Neural-network predictions for real and hypothetical materials (not first-principles results):

Cd₃NaO₂₀Si₆Sm₃ [Ama2] by ML-r2SCAN => formation energy from the elements -2.91 eV atom⁻¹
C₁₂Hf₂₅N₁₈Y₅ [C2/m] by ML-r2SCAN => formation energy from the elements -1.63 eV atom⁻¹
TiW₅ [Cmmm] by ML-r2SCAN => formation energy from the elements -0.05 eV atom⁻¹
Cs2Ca2TeO6 [C2/m] by ML-r2SCAN => formation energy from the elements -2.16 eV atom⁻¹
AlNb₃P₄Sr₃V [P1] by ML-r2SCAN+rVV10 => formation energy from the elements -0.91 eV atom⁻¹
LiN₄Re₃ [Pc] by ML-r2SCAN => formation energy from the elements -0.31 eV atom⁻¹
B₂₀HfV₁₅Yb [Amm2] by ML-r2SCAN => formation energy from the elements -0.82 eV atom⁻¹
GaH₂NO [P2] by ML-r2SCAN+rVV10 => formation energy from the elements -0.97 eV atom⁻¹
Cu₂SnTe₄ [P3m1] by ML-r2SCAN+rVV10 => formation energy from the elements -0.08 eV atom⁻¹
Ag₃Au₂Li₅Ta₃ [Pca2₁] by ML-r2SCAN => formation energy from the elements -0.12 eV atom⁻¹
AcMg2TePdF7 [I-4] by ML-r2SCAN+U => formation energy from the elements -3.19 eV atom⁻¹
Cu8Al [P-42m] by ML-r2SCAN => formation energy from the elements -0.08 eV atom⁻¹
ZnSnSe3 [P-1] by ML-r2SCAN+rVV10 => formation energy from the elements -0.51 eV atom⁻¹
Co₁₂Fe₃MoNi₄₈ [P4̄2m] by ML-r2SCAN => formation energy from the elements -0.01 eV atom⁻¹
Fe₂₇Hf₃Pt₄SiTi₆ [P4̄3m] by ML-r2SCAN => formation energy from the elements -0.26 eV atom⁻¹
CoTe₄V [P2/m] by ML-r2SCAN+rVV10 => formation energy from the elements -0.28 eV atom⁻¹